{"formula": "Rb3Li9Cd3BiO2", "sg": "R-3", "xc": "ML-r2SCAN", "formation energy [eV per atom]": -0.7}
{"formula": "SnGeSe₂", "sg": "Cm", "xc": "ML-r2SCAN", "formation energy [eV per atom]": -0.3}
{"formula": "Cr₇B₃", "sg": "P6₃mc", "xc": "ML-r2SCAN", "formation energy [eV per atom]": -0.1}
{"formula": "Sc4Se3S", "sg": "Pm-3m", "xc": "ML-r2SCAN+rVV10", "formation energy [eV per atom]": -1.9}